ML estimates for possibly hypothetical materials (not calculations):

Ag6InSb in No. 25 / ML-DFT (r2SCAN) / ν 0.37
K2Zr2Si2Ge3O13 in No. 5 / ML-DFT (r2SCAN) / r2SCAN band gap without spin-orbit coupling 4.0 eV
Bi2ZnMnO6 in No. 99 / ML-r2SCAN+U / largest spin magnetic moment in an atom-centered sphere 2.5 μB
HoMoO4F in No. 14 / ML-DFT (r2SCAN) / Young's modulus 111 GPa